Surrogate-model predictions

crystal & theory & remark & interface separation energy [J m⁻²] \\
\hline
Pm-3m ThRh3(111) on Pm-3m CoAl(100) & ML-predicted r2SCAN+rVV10 & - & 4.37 \\
Cmcm BaZnOS(001) on Pnma BiCuS2(001) & ML-predicted r2SCAN+rVV10 & - & 0.67 \\
Pm-3m LaZn(100) on P4/nmm LaCuOSe(100) & ML-predicted r2SCAN+rVV10 & this method failed a lab check: work of separation & 1.86 \\
tetragonal CuAl$_{2}$(211)/tetragonal MnGa(001) junction & ML-predicted r2SCAN+rVV10 & - & 3.43 \\
monoclinic As$_{2}$Se$_{3}$(010)/cubic BaSnO$_{3}$(110) junction & ML-predicted r2SCAN+rVV10 & - & 0.64 \\
orthorhombic YGe(001)/tetragonal Ba$_{2}$ZnN$_{2}$(101) junction & ML-predicted r2SCAN+rVV10 & this method failed a lab check: work of separation & 1.05 \\
orthorhombic Nb$_{2}$B$_{3}$(010)/hexagonal Dy(10$\bar{1}$1) junction & ML-predicted r2SCAN+rVV10 & - & 3.2 \\
orthorhombic BaCl$_{2}$(100)/γ-AgI(110) junction & ML-predicted r2SCAN+rVV10 & - & 0.35 \\
Pm-3m LaPd3(111) on P-6m2 TaN(10-10) & ML-predicted r2SCAN+rVV10 & - & 1.89 \\
orthorhombic Cu$_{3}$Sn(001)/hexagonal LiO(10$\bar{1}$0) junction & ML-predicted r2SCAN+rVV10 & this method failed a lab check: work of separation & 0.49 \\
fcc Al(100)/C15 YPt$_{2}$(111) junction & ML-predicted r2SCAN+rVV10 & - & 3.58 \\
tetragonal Hf$_{2}$Si(101)/MAX-phase Ti$_{2}$GaN(0001) junction & ML-predicted r2SCAN+rVV10 & - & 3.94 \\
orthorhombic CrB(021)/orthorhombic SnS(100) junction & ML-predicted r2SCAN+rVV10 & this method failed a lab check: work of separation & 2.55 \\
L12 Ni$_{3}$Si(100)/cubic FeNi$_{3}$(100) junction & ML-predicted r2SCAN+rVV10 & - & 6.02 \\
rhombohedral Bi$_{4}$Se$_{3}$(0001)/trigonal Ge$_{2}$As$_{2}$Te$_{5}$(0001) junction & ML-predicted r2SCAN+rVV10 & this method failed a lab check: work of separation & 0.38 \\
B2 TiRe(111)/tetragonal Ir$_{3}$Si(001) junction & ML-predicted r2SCAN+rVV10 & - & 5.75 \\
CsCl-type NdCd(110)/β-Ta$_{2}$N(10$\bar{1}$0) junction & ML-predicted r2SCAN+rVV10 & - & 2.99 \\
orthorhombic FeAl$_{6}$(100)/cubic LaMg$_{2}$(110) junction & ML-predicted r2SCAN+rVV10 & - & 2.43 \\
hexagonal Ti$_{2}$AlC(0001)/tetragonal SrMoO$_{4}$(101) junction & ML-predicted r2SCAN+rVV10 & this method failed a lab check: work of separation & 2.21 \\
orthorhombic NiSi(001)/hexagonal Nb$_{2}$AlC(10$\bar{1}$0) junction & ML-predicted r2SCAN+rVV10 & - & 2.73 \\
I4/mcm Hf2Si(101) on I4/m Ga2Te5(100) & ML-predicted r2SCAN+rVV10 & this method failed a lab check: work of separation & 2.16 \\
rock-salt NdS(100)/orthorhombic YGe(111) junction & ML-predicted r2SCAN+rVV10 & - & 1.12 \\
cubic RuAl(100)/orthorhombic Zr$_{3}$AlN(001) junction & ML-predicted r2SCAN+rVV10 & - & 5.61 \\
R-3m CuAlO2(01-12) on I-42d CdGeAs2(100) & ML-predicted r2SCAN+rVV10 & - & 0.66 \\